Estimates only: a machine-learned model predicted what each named method would give, and no value below is a calculation or measurement. Some random noise has been added.

The ML-predicted HSE06 prediction for the binding energy of a single Ti atom replacing Al next to interstitial Ta in Al2O3 (C2/m) (remark: all defects neutral) is 1.3 eV.
According to ML-predicted HSE06, the binding energy (drop in energy from two distant neutral defects to one neutral pair) for the defect formed when a vacant Mo site captures an adsorbed F atom in monolayer MoSe2 equals about 2.0 eV.
The binding energy (energy released when two neutral defects form a neutral pair) for a complex of C at an interstitial site and Si substituting for Sb at nearest-neighbour separation in GaSb (F-43m), according to ML-predicted HSE06, is 1.61 eV.
For an extra N atom between lattice sites paired with an interstitial Zn atom at nearest-neighbour distance in SrTiO3 (I4/mcm), the pair dissociation energy (energy needed to split the neutral pair into isolated neutral defects) at the ML-predicted HSE06 level of theory is about 3.6 eV.
The ML-predicted HSE06 defect-defect binding energy for a defect pair in In0.5Ga0.5As, with In and Ga in alternate (001) planes (the real alloy is mostly random) with an extra C atom between lattice sites next to one Si atom in place of a host In atom (remark: all defects neutral) is 0.8 eV.
In the case of the nearest-neighbour pair of the As-on-Hf substitution and Ti at a site normally held by Hf in hafnon, HfSiO4, the defect binding energy (pair and separate parts all uncharged, positive means bound) from ML-predicted HSE06 is 1.2 eV.
The ML-predicted HSE06 pair binding strength (energy by which the neutral pair lies below its separate neutral constituents) for the nearest-neighbour configuration of interstitial H and F at an interstitial site in bulk 2H-WS2 is about 2.4 eV.
ML-predicted HSE06 predicts the defect-pair binding energy for a substitutional Pd atom and the Sr_C substitutional defect side by side in diamond (remark: all defects neutral) to be 1.91 eV.
ML-predicted HSE06 predicts the binding energy (neutral pair relative to its separate neutral parts, positive if bound) for Si substituting for As and Br occupying one As site on neighbouring sites in zinc-blende BAs to be about 1.8 eV.
The predicted neutral binding energy (referenced to the two isolated neutral defects, positive if pairing is favoured) for the Sb_O substitutional defect adjacent to substitutional H on the O site in MgO (Fm-3m), using ML-predicted HSE06, is 1.7 eV.
In the ML-predicted HSE06 description of a defect pair in cuprite Cu2O with Pd at an interstitial site next to the Hf_Cu substitutional defect, the binding energy (separated minus paired, all defects neutral) is about 2.32 eV.
The predicted pair binding strength (energy by which the neutral pair lies below its separate neutral constituents) for a defect pair in monolayer MoTe2 with an added Ti atom on top of the layer next to the S adatom, using ML-predicted HSE06, is about 2.0 eV.
For the nearest-neighbour configuration of the O interstitial and Pt on the Ca sublattice in CaF2, ML-predicted HSE06 gives the binding energy (cost of moving the two defects far apart, all species neutral) as about 6.6 eV.
According to ML-predicted HSE06, the association energy (energy released on pairing, with all species neutral) for the nearest-neighbour pair of an extra B atom between lattice sites and Br occupying one O site in La2O3 equals about -0.6 eV.
System: monoclinic ZrO2 containing a vacant Zr site and Ba on the Zr sublattice as nearest neighbours; functional: ML-predicted HSE06; pairing energy (isolated neutral defects minus neutral pair, positive if bound): about 1.9 eV.
For the first-neighbour pair formed by substitutional Na on the Cu site and S occupying one O site in Cu2O (Pn-3m), ML-predicted HSE06 gives the association energy (energy released on pairing, with all species neutral) as -0.3 eV.
The ML-predicted HSE06 prediction for the defect-pair binding energy (all species neutral, positive for attraction) of fluorite CaF2 containing an extra Li atom between lattice sites and a single H interstitial as nearest neighbours is 0.76 eV.
